Values estimated by a neural network for possibly hypothetical materials (not first-principles results)

| crystal | space group | system | functional | remark | result |
|---|---|---|---|---|---|
| indium(II) sulfide | Pnnm | N_S, at the chemical potential limit most favorable to the defect | ML-r2SCAN with HSE06 band edges | further charges may be stable | formation energy with Fermi level in mid gap 2.38 eV |
| PbO | Pbcm | Sm on Pb's site, in the growth that favours it most | ML-r2SCAN+rVV10 with HSE06 band edges | further charges may be stable | formation energy with Fermi level in mid gap 0.75 eV |
| cadmium metaarsenate | P3̄1m | Se_As | an ML model of the study of a defect (r2SCAN+rVV10, against HSE06's band edges, with one trapped carrier's self-interaction removed) | further charges may be stable | defect's formation energy in mid-gap, under the growth that favours it 0.22 eV |
| BaMg2Sn2O7 | I4/mmm | Ba vacancy, in the growth that favours it most | ML-r2SCAN with HSE06 band edges | further charges may be stable | formation energy with Fermi level in mid gap 2.75 eV |
| Zn₃AgBS₅ | P1 | Zn_Ag, at the chemical potential limit most favorable to the defect | ML-r2SCAN with HSE06 band edges | further charges may be stable | formation energy with Fermi level in mid gap 0.80 eV |
| V2Te2O9 | P21/c | interstitial V, in the growth that favours it most | ML-r2SCAN with HSE06 band edges | further charges may be stable | formation energy with Fermi level in mid gap 0.47 eV |
| AlGeS | R-3m | interstitial Li | an ML model of the study of a defect (r2SCAN+rVV10, against HSE06's band edges) | further charges may be stable | defect's formation energy in mid-gap, under the growth that favours it 0.72 eV |
| Y₂Ba₂O₅ | C2/m | Nᵢ | an ML model of the study of a defect (r2SCAN, against HSE06's band edges) | further charges may be stable | defect's formation energy in mid-gap, under the growth that favours it 4.04 eV |